Predictions of a model fitted to DFT for possibly hypothetical materials (not first-principles results).

Compound  Space group  Functional  Formation energy per atom [eV/atom]
Au2PdIn  F-43m  ML-r2SCAN meta-GGA  -0.29
TiRh2Ga8  P21/c  ML-r2SCAN meta-GGA  -0.42